Estimates from a network trained on simulations

[an ML model of the study of a defect (r²SCAN, against HSE06's band edges)] tetragonal ordered Cd0.5Zn0.5SiAs2 (I-4), Sn_As (remark: further charges may be stable): defect formation energy E_f (EF at midgap, most favorable chemical potentials) = 1.2 eV
[ML-r²SCAN with HSE06 band edges] MgLa2Te4 (Fd-3m), Zr on La's site, in the growth that favours it most (remark: further charges may be stable): defect formation energy with EF halfway between the VBM and CBM = 0.2 eV
[ML-r²SCAN with HSE06 band edges] Ag2Fe2SeS3 (C2), Se vacancy, in the growth that favours it most (remark: further charges may be stable): defect formation energy with EF halfway between the VBM and CBM = 1.8 eV
[ML-r²SCAN with HSE06 band edges] triclinic Bi5O14Sn5 (P1), I_O, at the chemical potential limit most favorable to the defect (remark: further charges may be stable): defect formation energy with EF halfway between the VBM and CBM = 2.5 eV
[ML-r²SCAN with HSE06 band edges] LaAlO3 (Cmcm), N on O's site, in the growth that favours it most (remark: further charges may be stable): defect formation energy with EF halfway between the VBM and CBM = 1.7 eV
[ML-r²SCAN with HSE06 band edges] monoclinic CuPt2S4 (P2/m), O_S, at the chemical potential limit most favorable to the defect (remark: further charges may be stable): defect formation energy with EF halfway between the VBM and CBM = 1.2 eV
[ML-r²SCAN with HSE06 band edges] tetragonal F3Sc (P4/nmm), H_i, at the chemical potential limit most favorable to the defect (remark: further charges may be stable): defect formation energy with EF halfway between the VBM and CBM = 1.1 eV
[ML-r²SCAN with HSE06 band edges] orthorhombic BeCdS2 (Pna2_1), S_Cd, at the chemical potential limit most favorable to the defect (remark: further charges may be stable): defect formation energy with EF halfway between the VBM and CBM = 2.0 eV
[ML-r²SCAN+rVV10 with HSE06 band edges] tetragonal AgIn3P2Se2 (P-4m2), Sr_Ag, at the chemical potential limit most favorable to the defect (remark: further charges may be stable): defect formation energy with EF halfway between the VBM and CBM = 1.1 eV
[ML-r²SCAN+rVV10 with HSE06 band edges] Li3Tm2InS6 (C2/m), Li vacancy, in the growth that favours it most (remark: further charges may be stable): defect formation energy with EF halfway between the VBM and CBM = 0.3 eV
[ML-r²SCAN with HSE06 band edges] CaZn(CO3)2 (R-3), Ge on O's site, in the growth that favours it most (remark: further charges may be stable): defect formation energy with EF halfway between the VBM and CBM = 4.8 eV
[ML-r²SCAN with HSE06 band edges] orthorhombic BaF5Ga (P2_12_12_1), S_F, at the chemical potential limit most favorable to the defect (remark: further charges may be stable): defect formation energy with EF halfway between the VBM and CBM = 2.3 eV